compound, space group, method, result
Sr3ZnSi5O14, P321, ML-r²SCAN, vibrational Helmholtz free energy at 50 K 85.2 meV per atom
GaAsSb (Sb content 6.25%)–aluminum arsenide heterointerface grown on GaAs0.5Sb0.5(001), -, ML-HSE06 + SOC, estimated band gap of AlAs 1.66 eV
CaNiCo2O6, "C2/m, No. 12", ML-r²SCAN, estimated hydrostatic deformation potential of the lowest direct gap (dE/d ln V) 0.58 eV
InScBiSe, "R3m, No. 160", ML-r2SCAN+rVV10, imaginary dielectric function ε_2 (interband only) at 1.5 eV 15.5
Ge2OS, "R3m, No. 160", ML-r2SCAN+rVV10, m_e* in the ab plane 0.49 m_0
N28H34, "P-1, No. 2", ML-r2SCAN+rVV10, m_dh* 8.4 m_0
PtNbO4, "C2/m, No. 12", ML-r²SCAN, ΔE to next CB 0.52 eV
FeZr3OS4, "P2, No. 3", ML-r2SCAN+rVV10, energy of the lowest non-ferromagnetic order relative to the ferromagnetic state -18 meV per magnetic atom
SrCaAl2In2F16, "P1, No. 1", ML-r²SCAN, v_m 2.78 km s⁻¹
Ba3Co2O6, "I4/mmm, No. 139", ML-r2SCAN+U, elastic modulus 118 GPa
GeSi4O6, "F-43m, No. 216", ML-r²SCAN, estimated lowest direct bandgap 4.07 eV
"R-3 Y6WO12(01-12) on R-3 NiTiO3(10-14), fit 2", -, ML-r2SCAN+rVV10, potential step due to the interface dipole -1.77 eV